## Ge$_{1-x}$Sn$_x$ (x = 0.125)/Si$_{0.0625}$Ge$_{0.84375}$Sn$_{0.09375}$ heterojunction grown on Si$_{0.9375}$Ge$_{0.0625}$(001)
ML-HSE06 + SOC results
remark: this method failed a lab check
ΔE$_v$ (first layer relative to the second layer): 0.1 eV

## amorphous Co65B31Fe4
ML-r2SCAN results
remark: a learned potential made the glass
mass density: 8.0 g/cm^3

## glassy Si$_{0.88}$W$_{0.12}$O$_x$N$_y$ (N/(N+O) = 0.62)
ML-r2SCAN results
remark: a learned potential made the glass
total dielectric constant (electronic + ionic): 8

## monoclinic Li$_2$SiTe$_3$ (space group No. 14), (100) surface plane, from the bulk band edges
ML-HSE06 results
ionization energy: 5.2 eV

## monoclinic La$_2$P$_4$O$_{13}$ (space group No. 15), at 300 K
ML-r2SCAN results
k$_L$ (no isotope scattering): 1.9 W/(m·K)

## tetragonal BiLaZrSrO$_6$ (space group No. 118)
ML-r2SCAN results
hole mass: 0.9 m_e

## tetragonal Al$_8$Ni$_9$Si$_{10}$ (space group No. 107)
ML-PBEsol results
shear modulus of elasticity: 70 GPa

## tungsten containing dissolved magnesium at 550 kelvin
ML-r2SCAN results
intergranular segregation free energy: -0.8 eV

## hexagonal Ti (space group No. 191), dilute-limit Cu incorporation
ML-r2SCAN results
ΔH$_{sol}$ (elemental solute reference): 0.4 eV

## tetragonal CdDy$_2$Ge$_2$ (space group No. 127)
ML-r2SCAN results
bulk resistivity at room temperature: 40 μΩ-cm

## rhombohedral CoCeCl$_6$ (space group No. 166)
ML-r2SCAN+U results
hole mass: 5 m_e

## glassy Li$_{0.55}$Ge$_{0.45}$O$_{1.175}$
ML-r2SCAN+rVV10 results
remark: a learned potential made the glass
mass density: 3.7 g/cm^3

## orthorhombic In$_2$LaSr$_3$ (space group No. 26)
ML-r2SCAN results
plasma energy ħω_p: 1.5 eV

## La2MnRh3As4 (space group Amm2)
ML-r2SCAN results
plasma energy ħω_p: 2.4 eV

## GaP$_{1-x}$Sb$_x$ (x = 0.5625)/In$_{0.6875}$Al$_{0.1875}$Ga$_{0.125}$P heterojunction grown on InP(001)
ML-HSE06 + SOC results
remark: this method failed a lab check
ΔE$_v$ (first layer relative to the second layer): 0.8 eV

## Fe(100) (Im-3m)/SiC(110) (F-43m)
ML-r2SCAN+rVV10 with HSE06 band edges results
remark: this method failed a lab check
Schottky barrier to the conduction band: 0.6 eV

## monoclinic C$_2$H$_6$ClCuN$_7$ (space group No. 14), neutral nitrogen vacancy defect (VN), N-rich
ML-r2SCAN+rVV10 results
formation enthalpy: 0.1 eV

## CoB(210) (Pnma)/Li$_2$CN$_2$(213) (I4/mmm)
ML-r2SCAN+rVV10 with HSE06 band edges results
remark: this method failed a lab check
Schottky barrier to the conduction band: 2.7 eV

## In$_{0.25}$Ga$_{0.75}$As$_{0.75}$Sb$_{0.25}$/In$_{0.875}$Ga$_{0.125}$As$_{0.6875}$P$_{0.3125}$ heterojunction grown on InP(001)
ML-HSE06 + SOC results
remark: this method failed a lab check
ΔE$_c$ (second layer relative to the first layer): -0.2 eV

## tetragonal Zn$_9$Mg$_3$Sb$_4$P$_4$ (space group No. 125)
ML-r2SCAN results
hole mass: 0.3 m_e

## tetragonal AuGaZn$_2$Sr$_6$ (space group No. 123)
ML-r2SCAN+rVV10 results
E$_{form}$: -0.3 eV/atom

## cubic AgIn$_6$Cl$_8$ (space group No. 225)
ML-r2SCAN results
estimated E$_{gap}$: 0.0 eV

## monoclinic InBiGeO$_5$ (space group No. 15), chromium on the indium site (CrIn)
ML-r2SCAN with HSE06 band edges results
remark: further charges may be stable
(0/−) charge transition level above the VBM: 3.2 eV

## orthorhombic V$_2$NiSe$_6$ (space group No. 73)
ML-HSE06 results
estimated E$_{gap}$: 0.0 eV

## β-(Al$_x$Ga$_{1-x}$)$_2$O$_3$ (x = 0.75)/β-(In$_x$Ga$_{1-x}$)$_2$O$_3$ (x = 0.125) heterojunction grown on β-Al$_{0.25}$Ga$_{1.75}$O$_3$(010)
an ML model of a dielectric-dependent hybrid + SOC results
remark: this method failed a lab check
ΔE$_c$ (second layer relative to the first layer): -1.7 eV

## tetragonal GaPd$_9$Nb$_2$ (space group No. 123), (111) surface plane
ML-r2SCAN results
work function Φ: 4.6 eV

## cubic Ba$_4$GeAs$_4$ (space group No. 218), (211) surface plane
ML-r2SCAN+rVV10 results
ionization energy: 2.9 eV

## monoclinic W$_2$NiCa$_2$SeO$_{12}$ (space group No. 13), neutral oxygen vacancy defect (VO), O-rich
ML-HSE06 results
formation enthalpy: 1.6 eV

## Au$_3$Y deposited on a-ZrO$_2$
ML-r2SCAN results
remark: a learned potential made the glass
unrelaxed W$_{sep}$: 2.1 J m⁻²

## orthorhombic Dy$_3$SiS$_2$ (space group No. 71), (101) surface plane
ML-r2SCAN results
specific surface energy: 1.1 J m⁻²

## ZnInCr4S8 (space group F-43m)
ML-r2SCAN results
remark: without LO-TO splitting
top zone-centre optical mode: 364 1/cm

## AlAs0.4375P0.5625/AlP on Al0.625Ga0.375Sb(001)
ML-HSE06 + SOC results
remark: this method failed a lab check
ΔE$_c$ (second layer relative to the first layer): -0.1 eV